Estimated by a model fitted to DFT

zirconium silicate in I4_1/amd, defect pair of Sc replacing Si and a C interstitial defect
functional: ML-predicted HSE06
remark: shallow levels aren't counted
transition level below conduction band (-1/-2): 1.48 eV

ZrN in Fm-3m, vanadium migration by the vacancy mechanism, rock-salt, on N's site, paired with a vacancy of N
functional: estimated r2SCAN
migration barrier: 3.75 eV